ML-r²SCAN gives the Hf5Ge3/In2AsP(001) interface a γ_int of -0.06 J/m². ML-HSE06 predicts that ZnSc2CrO6 [Pmc21] has an estimated bandgap energy of 2.33 eV. ML-DD-RSH-CAM gives In on Al's site in InAl3P4 [P-43m] (remark: further charges may be stable) an acceptor level (1−/0) above Ev of 2.80 eV. ML-r²SCAN gives Sr2SbN3 [Cmcm] a valence-band hole effective mass of 1.22 m_e. ML-r²SCAN gives As3AuMn4 [Pmm2] a shear modulus of 34.8 GPa. ML-r²SCAN gives BeCd3S4 [P-43m] a r2SCAN electronic dielectric constant of 5.42. ML-r2SCAN with HSE06 band edges gives a Ta-on-Ca antisite defect (Ta(Ca)) in Ca2N3Ta [C2/m] (remark: further charges may be stable) a donor level (0/1+) above Ev of 1.73 eV. ML-DD-r2SCANH with spin-orbit coupling gives Ge2InLiO6 [C2/c] an estimated bandgap energy of 6.08 eV.